Predictions of a model fitted to DFT for real and hypothetical materials

1. LaAlO3(11−20) (rhombohedral perovskite structure) with a Zn(0001) overlayer: ML-r2SCAN+rVV10 with HSE06 band edges n-type Schottky barrier 1.26 eV
2. Ca2MgAl6In6 (space group P4/mmm): ML-r2SCAN+rVV10 unscreened plasma frequency 5.22 eV
3. SbO(PO4) (space group P4/n): ML-r2SCAN+rVV10 estimated band gap 3.30 eV
4. MnCu2Ir2Pt6Rh (space group I4/mmm): ML-r²SCAN formation energy -0.18 eV per atom
5. La6Y2Po14RhAu (space group P63): ML-HSE estimated band gap 0.59 eV
6. Be2Si2Sb3P (space group C2), silicon antisite on the beryllium site, in the growth that favours it most: ML-r2SCAN with HSE06 band edges (remark: further charges may be stable) formation energy (EF = Eg/2) 1.47 eV
7. AsBrO2F6 (space group P2/c): ML-r2SCAN+rVV10 effective mass of electrons 5.4 m₀
8. tetragonal Ca2ZnN2(001) on orthorhombic MoO3(100): ML-r2SCAN+rVV10 with HSE06 band edges valence band offset of Ca2ZnN2 with respect to MoO3 2.50 eV
9. antiperovskite Sr3BiN(100) on cubic MgS(100), lattice match 2: ML-r2SCAN+rVV10 with HSE06 band edges valence band offset of Sr3BiN with respect to MgS 2.53 eV
10. glassy Ga2O3-SiO2-SnO2 (32.1 mol% SnO2 and 28.2 mol% Ga2O3, balance SiO2): ML-r2SCAN+rVV10 (remark: a learned potential made the glass) mass density (ρ) 4.55 g/cm^3
11. HgIrF6 (space group R-3): ML-r²SCAN estimated band gap 0.39 eV
12. amorphous Si63Ta22Cr15 oxynitride with 39% N: ML-r²SCAN (remark: a learned potential made the glass) estimated band gap Eg including band-tail states 2.23 eV
13. LTO lanthanum cuprate (311), from the bulk band edges: ML-r²SCAN ionisation energy 4.65 eV
14. Ag2Au8Si (space group Imm2): ML-r²SCAN unscreened plasma frequency 5.70 eV
15. tetragonal CuGaS2(110) covered by hexagonal Ta5N6(0001): ML-r2SCAN+rVV10 with HSE06 band edges (remark: this method failed a lab check) n-type Schottky barrier 0.92 eV
16. Zr3CuRh2Zn3 (space group P-62m): ML-r²SCAN shear modulus μ 47.8 GPa
17. interface between Y5Si3 and β-Ga2O3(100): ML-r²SCAN interface energy -4.22 J/m^2
18. KY(SeO4)2 (space group P-1): ML-r²SCAN static εr 8.2
19. BaNa3Ca5SbAs2P2 (space group Amm2): ML-r2SCAN+rVV10 estimated band gap 1.27 eV
20. β-AlInxGa1−xO3 (x = 0.25)/β-AlInxGa1−xO3 (x = 0.5) heterojunction, strained to β-Al1.5In0.5O3 (−201): an ML model of a dielectric-dependent hybrid + spin-orbit coupling (remark: this method failed a lab check) valence band offset of β-AlIn0.25Ga0.75O3 with respect to β-AlIn0.5Ga0.5O3 -0.30 eV
21. GeO2(0001) (quartz structure) with an In(101) overlayer: ML-r2SCAN+rVV10 (remark: this method failed a lab check) work of separation 0.31 J/m^2
22. AlAs1−xSbx (x = 0.875)/InxAl1−xAs (x = 0.5625) heterojunction, strained to InP (001): ML-HSE06 + spin-orbit coupling (remark: this method failed a lab check) conduction band offset of In0.5625Al0.4375As with respect to AlAs0.125Sb0.875 -0.49 eV
23. Sb4As7PAu4 (space group C2/m): ML-r²SCAN formation energy 0.02 eV per atom
24. amorphous GaHoO3–ML WS2 interface: ML-r2SCAN with hybrid band edges (remark: a learned potential made the glass; this method failed a lab check; 4f levels left out) conduction band offset (CBO, GaHoO3 minus WS2) 1.64 eV
25. Bi6TiO8(SbO4)2 (space group C2): ML-r²SCAN (remark: without LO-TO splitting) highest-frequency Γ mode without LO–TO splitting 820 1/cm
26. glassy ZrO2-Al2O3-HfO2-ZnO (27.1 mol% HfO2, 18.8 mol% ZnO and 17.6 mol% Al2O3, balance ZrO2): ML-r2SCAN+rVV10 (remark: a learned potential made the glass) mass density (ρ) 6.00 g/cm^3
27. Sc4OTe5 (space group C2/m), substitutional nitrogen on the oxygen site, in the growth that favours it most: ML-r2SCAN with HSE06 band edges (remark: further charges may be stable) formation energy (EF = Eg/2) 0.39 eV
28. NaInSeS (space group I212121): ML-r2SCAN+rVV10 effective mass of electrons 0.266 m₀
29. Ba2OClF (space group P3m1): ML-r2SCAN+rVV10 effective mass of electrons 0.59 m₀
30. Mg3Be3Al8C8S2 (space group P63/mmc): ML-r2SCAN+rVV10 effective mass of electrons 0.44 m₀
31. bilayer NbTe2Br2: ML-r2SCAN+rVV10 (remark: this method failed a lab check) work of separation 0.239 J/m^2
32. La4Si2O7Se3 (space group I41/amd), substitutional bromine on the selenium site: ML-r2SCAN with HSE06 band edges (remark: further charges may be stable) (0/−) level relative to the valence band maximum 3.33 eV